Read every value below as a machine-learned estimate of what the stated method would give, not as a calculation or measurement. Some random noise has been added.

[ML-predicted r2SCAN] The work of separation (relaxed, with the impurity staying on whichever surface gives the lower energy) for Zn(0001)/TiSi2(001) (C49 structure) with a sheet density of 2.8e14 B atoms per cm² between film and substrate (remark: not checked against measurements) is 1.41 J m-2.
When a film of Ni(001) on HfO2(-111) (baddeleyite structure) with a sheet density of 4.6e14 H atoms per cm² at the interface (remark: not checked against measurements) is treated with ML-predicted r2SCAN, the interfacial work of separation (both surfaces relaxed, impurity retained by the one that binds it more strongly) is 0.92 J m-2.
Our ML-predicted r2SCAN+rVV10 estimate of the impurity-modified work of separation for an overlayer of Re(0001) on MoC(10-10) (tungsten carbide structure) with F impurities at 1.2e15 cm⁻² at the buried interface (remark: this method has passed no lab check, and failed one on pairs that react) is 0.26 J m-2.
If you need the relaxed work of adhesion for Co(0001)/AlN(10-10) (wurtzite structure) with an amount of H equivalent to 0.54 ML between film and substrate (remark: this method failed its lab check), ML-predicted r2SCAN+rVV10 gives 1.4 J m-2.
Q: What is the ML-predicted r2SCAN impurity-modified work of separation for Rh(111) on O-terminated PtCoO2(0001) (delafossite structure) with 2.1e14 atoms/cm² of S between them (remark: not checked against measurements)? A: 2.1 J m-2.
The value we adopt for the ML-predicted r2SCAN work of separation (relaxed separated slabs minus the joined interface, per unit area, with the impurity on its preferred side) of the Sb(0001)/Mo-terminated SrMoO3(001) (cubic perovskite structure) junction incorporating S at 1.57 monolayer coverage (remark: not checked against measurements) is about 0.11 J m-2.
